Estimates for ideal, clean interfaces

Compound	Method	Remark	Work of separation [J m⁻²]
cementite-type Cr3C(010) on top of rhombohedral nickel carbide (01-12)	ML-r²SCAN+rVV10	-	6.4
tetragonal dititanium nitride (210) on top of rock-salt mercury polonide (100)	ML-r²SCAN+rVV10	-	2.6
rhodium(111)/divanadium carbide (111) stack	ML-r²SCAN+rVV10	this method has passed no lab check, and failed one on pairs that react	4.7
cubic HfW2(111) on top of tetragonal hafnium dihydride (101)	ML-r²SCAN+rVV10	-	4.1
P3121 AlPO4(0001) on P4/mmm Ca3BN3(110)	ML-r²SCAN+rVV10	-	2.3
rhombohedral KTbS2(10-14) on top of tetragonal lanthanum oxytelluride (103)	ML-r²SCAN+rVV10	-	1.1
hexagonal hafnium diboride (10-11) on top of cubic lanthanum antimonide (100)	ML-r²SCAN+rVV10	-	2.2
cubic SrMg(100) on top of fcc actinium(100)	ML-r²SCAN+rVV10	-	1.7
R-3m RbNdO2(10-14) on I-4 ZnGa2S4(100)	ML-r²SCAN+rVV10	-	0.6
iridium(001)/bismuth oxychloride (001) stack	ML-r²SCAN+rVV10	this method failed a lab check: a work of adhesion's change between two substrates	0.6
I4/mmm TiH2(101) on P63/mmc Tb(10-10)	ML-r²SCAN+rVV10	-	2.3
Heusler Co2MnGe(100) on top of rock-salt magnesium oxide (100)	ML-r²SCAN+rVV10	this method failed a lab check: work of separation	2
P6/mmm LaGa2(0001) on R-3m RbHoSe2(0001)	ML-r²SCAN+rVV10	this method failed a lab check: work of separation	0.6
hexagonal SrPd5(10-10) on top of cubic lead selenide (100)	ML-r²SCAN+rVV10	this method failed a lab check: work of separation	1.7
rhombohedral NaHoS2(10-14) on top of trigonal praseodymium oxysulfide (01-11)	ML-r²SCAN+rVV10	-	1.1
cubic Mo3Ge(100) on top of cubic ZrRh3(100)	ML-r²SCAN+rVV10	-	5.1
orthorhombic ditungsten carbide (010) on top of orthorhombic aluminum tetraoxycarbide (110)	ML-r²SCAN+rVV10	this method failed a lab check: work of separation	2
C15 YNi2(110) on top of monoclinic tantalum diantimonide (001)	ML-r²SCAN+rVV10	-	3.4
rhombohedral Ge4As2Te7(0001) on top of antifluorite beryllium carbide (111)	ML-r²SCAN+rVV10	-	0.4
cubic YMg(100) on top of rhombohedral NaInS2(10-11)	ML-r²SCAN+rVV10	this method failed a lab check: work of separation	2.7
cobalt aluminide (110)/α-cristobalite-type silica(101) stack	ML-r²SCAN+rVV10	this method failed a lab check: a work of adhesion's change between two substrates	0.3
orthorhombic Hf3AlN(010) on top of fcc gold(110)	ML-r²SCAN+rVV10	-	4.3
F-43m YNiSb(110) on R-3m KLaO2(0001)	ML-r²SCAN+rVV10	-	0.5
bcc niobium(111) on top of fcc palladium(111)	ML-r²SCAN+rVV10	-	4.5
monoclinic Zn3Mo2O9(001) on top of tetragonal Ba4Sb2O(001)	ML-r²SCAN+rVV10	-	1.3
P42/n Zr3Si(100) on Fm-3m Th(100)	ML-r²SCAN+rVV10	-	2.7
cubic iridium(110) on top of tetragonal tantalum phosphide (101)	ML-r²SCAN+rVV10	-	4.9
I-43d Y2C3(110) on P-3m1 CaMg2N2(10-11)	ML-r²SCAN+rVV10	this method failed a lab check: work of separation	1.5
Au(001) on GaN(11−20) (wurtzite structure)	ML-r²SCAN+rVV10	this method failed its lab check	1.5
tetragonal dimolybdenum boride (001) on top of rhombohedral barium titanate (11-20)	ML-r²SCAN+rVV10	this method failed a lab check: work of separation	1.9
hexagonal manganese antimonide (10-10) on top of tetragonal PZT 50/50 (100) [perovskite (110)]	ML-r²SCAN+rVV10	this method failed a lab check: work of separation	1.1
cubic titanium carbide (100) on top of trigonal tantalum hemicarbide (10-10)	ML-r²SCAN+rVV10	-	4.8